# Neural-network predictions for real and hypothetical materials (not first-principles results)

At the ML-r2SCAN+rVV10 level, Ru(0001) on a TiC(001) substrate (remark: this method failed a lab check) shows an interfacial work of separation of 3.8 J m-2.

At the ML model of the bands' velocities (r2SCAN, with PBEsol's spin-orbit correction) level, Li3Ir2Zn3 in R3m, no. 160 shows a ħω_p (r²SCAN) of 4.8 eV.

At the ML-HSE06 level, the (110) surface of Cu2B2SeS3 in C2 (from the bulk band edges) shows an ionisation energy of 5.7 eV.

At the ML-r2SCAN level, Mn2Mo2In3 in R-3m, no. 166 shows an estimated Eg of 0.0 eV.

According to ML-r2SCAN with HSE06's shift, a-Hf-Y-O-N (cation ratio Hf:Y = 68:32, N/(N+O) = 0.28) (remark: a learned potential made the glass; this method failed a lab check) has an estimated optical band gap (Tauc) of 3.7 eV.

According to ML-r2SCAN+rVV10, γ′-Cu3Al(001) covered by Heusler Co2MnSn(111) (remark: this method failed a lab check) has an interfacial work of separation of 3.8 J m-2.

At the ML-r2SCAN+U+rVV10 level, Li4Al5F30 in P-1, no. 2 shows an estimated Eg of 1.2 eV.

According to ML-r2SCAN+rVV10, a Ti8C3N3(10-11) slab in P-6m2, no. 187 has an electron work function of 3.7 eV.

At the ML-r2SCAN+rVV10 with HSE06 band edges level, Br substituting for Se (BrSe) in ordered SiSe0.5S1.5 in Cm, no. 8 (remark: further charges may be stable) shows an ε(0/+1) − Ev of 1.8 eV.

At the ML-r2SCAN+rVV10 level, O15H12S4 in P3 shows an estimated Eg of 6.2 eV.

At the ML-r2SCAN+rVV10 level, Y6TaTe3Sb2 in C2/m, no. 12 shows an estimated Eg of 0.0 eV.

At the ML-r2SCAN with hybrid band edges level, amorphous Ge0.3Zr0.7O2 on top of GaN (remark: a learned potential made the glass; this method failed a lab check) shows a conduction band offset (CBO, Zr0.7Ge0.3O2 relative to GaN) of 1.6 eV.

According to ML-r2SCAN+rVV10, FInSe2 in R3m (at 300 K) has an isotope-pure lattice thermal conductivity (LTC) of 2.3 W/(m K).

At the ML-r2SCAN level, TiW2Lu3 in Cmmm, no. 65 shows a shear modulus G of 45 GPa.

According to ML-r2SCAN, a Gd2Am3Fe10(001) slab in C2, no. 5 has an electron work function of 2.9 eV.

According to ML-r2SCAN+rVV10, K2Si7As6 in C2/m, no. 12 has a mh* of 0.7 m₀.

At the ML-r2SCAN with HSE06 band edges level, N substituting for S (NS) in C5H8S2 in Pba2, no. 32 (at the allowed chemical potentials that minimize its formation energy) (remark: further charges may be stable) shows a defect formation energy E^f for a mid-gap Fermi level of 2.1 eV.

According to ML-r2SCAN, Th3RuC in Cmcm, no. 63 has a shear modulus G of 33 GPa.

According to ML-r2SCAN, the (101) surface of RhSi3P3 in P21 (from the bulk band edges) has an ionisation energy of 5.6 eV.

According to ML-r2SCAN, Rh/Ta site exchange in Ta2WRh in P4/mmm, no. 123 (charge: 0) has a formation energy of a close antisite pair of 1.2 eV.

According to ML-r2SCAN+rVV10 with HSE06 band edges, K(110) on a SrMoO4(112) substrate has a barrier height ΦBn of 0.3 eV.

At the ML-HSE06 on a learned potential's paths level, migration of the Cu interstitial in Cu2SiSbTe4 in I-42m, no. 121 (ion charge: 1, path: the easiest) shows a migration energy barrier of 0.2 eV.

At the ML-r2SCAN+rVV10 level, Al3TiO2 in Imm2, no. 44 shows a heat of formation of -1.8 eV/atom.

According to ML-PBEsol, NpSc6Co2Si7 in P-31m has a heat of formation of -0.8 eV/atom.

At the ML-r2SCAN level, a Nb2NiAu3(20-21) slab in P6_3/mmc, no. 194 shows a surface energy σ of 1.7 J m-2.

At the ML-r2SCAN+rVV10 with HSE06 band edges level, Re(0001) on Ti-ended PbTiO3(100) (tetragonal perovskite structure) shows a barrier height ΦBn of 0.6 eV.

At the ML-r2SCAN+rVV10 level, monolayer ZrSe2 on TiN(100) shows an energy per unit area to separate the interface into unrelaxed slabs of 1.0 J m-2.

According to ML-HSE06 with spin–orbit coupling, the Al0.5625Ga0.4375As0.4375Sb0.5625/Ga0.9375In0.0625P interface, strained to InAs (001) (remark: this method failed a lab check) has a VBO (Al0.5625Ga0.4375As0.4375Sb0.5625 − In0.0625Ga0.9375P) of 0.1 eV.

According to ML-r2SCAN, CaSc8Zn11GaMo6 in C2, no. 5 has an estimated Eg of 0.0 eV.

At the ML-r2SCAN+rVV10 level, double-layer Ta2PdTe6 (remark: this method failed a lab check) shows a work of adhesion of 0.35 J m-2.

At the ML-r2SCAN level, a Ge5Te6(0001) slab in P-31c, no. 163 shows a surface energy σ of 0.1 J m-2.

According to ML-r2SCAN, Ca in dilute solid solution in bcc Nb has a solution energy relative to the elemental solute of 2.3 eV.